Machine-learning estimates for materials that may not exist (not first-principles results).

When Al(001) on TiAl-ended Ti3AlN(001) (antiperovskite structure) is calculated with ML-r²SCAN+rVV10 (remark: this method failed a lab check), the interface separation energy is 2.71 J/m².

When a Pd(111)/Ni$_{2}$Si(210) stack is calculated with ML-r²SCAN+rVV10 (remark: this method failed a lab check), the interface separation energy is 3.98 J/m².

We ran ML-r²SCAN+rVV10 on a NiAl(110)/rutile-structured TiO$_{2}$(100) stack (remark: this method failed a lab check) and found that its interface separation energy is 0.83 J/m².

When Os(0001) on SiO2(0001) (quartz structure) is calculated with ML-r²SCAN+rVV10 (remark: this method failed a lab check), the interface separation energy is 0.34 J/m².